| Crystal | Symmetry | Functional | Result |
|---|---|---|---|
| Bi8Rh8O27 | C2221 | ML-r²SCAN+U | plasma frequency 1.0 eV |
| ScGaB2 | Pbcn | ML-r²SCAN | plasma frequency 3.5 eV |
| Mn4AgAlC2 | P-6m2 | ML-r²SCAN | plasma frequency 2.4 eV |
| Y3MgZr2In2Ag | P1 | ML-r²SCAN | plasma frequency 1.7 eV |
| Ti2Fe5W | I4/mmm | ML-r²SCAN | plasma frequency 3.9 eV |
| Ag2Co5Al5 | C2/m | ML-r²SCAN | plasma frequency 3.3 eV |
| Mo2NP3 | Cm | ML-r²SCAN | plasma frequency 2.4 eV |
| TaWAs2 | P-6m2 | ML-r²SCAN | plasma frequency 4.2 eV |
| Y2Pd4InZn3 | P-4m2 | ML-r²SCAN+rVV10 | plasma frequency 4.9 eV |
| Nb12RhAu3 | Pmmm | ML-r²SCAN | plasma frequency 2.5 eV |
| MoPd5Ga4 | P4/mmm | ML-r²SCAN | plasma frequency 5.6 eV |
| NiZnIr4 | I41/amd | ML-r²SCAN | plasma frequency 4.2 eV |
| Mg2IrAuN | P4/mmm | ML-r²SCAN+rVV10 | plasma frequency 6.0 eV |
| SrAuAl4 | Cmcm | ML-r²SCAN | plasma frequency 4.6 eV |
| Sr2Zn5Si3 | P4mm | ML-r²SCAN | plasma frequency 4.0 eV |
| Zr6Zn2SiNi2Ge3Pt4 | P1 | ML-r²SCAN | plasma frequency 1.7 eV |
| Pt4AgZn8 | Pmm2 | ML-r²SCAN | plasma frequency 5.7 eV |
| ordered In0.5Ga0.375Al0.125 | R3 | ML-r²SCAN | plasma frequency 7.6 eV |
| Sr2MgNi3Zn4 | P-4m2 | ML-r²SCAN | plasma frequency 4.4 eV |
| Zn23N16 | P1 | ML-r²SCAN | plasma frequency 1.0 eV |
| La5V2N6 | C2/m | ML-r²SCAN | plasma frequency 2.0 eV |
| Y2C3Sb | C2/m | ML-r²SCAN, from the Fermi surface | mean plasma energy ħω_p 3.3 eV |
| YAlB3 | Cmcm | ML-r²SCAN | plasma frequency 4.3 eV |
| Ca3Sb7Al2 | R-3m | ML-r²SCAN | plasma frequency 3.8 eV |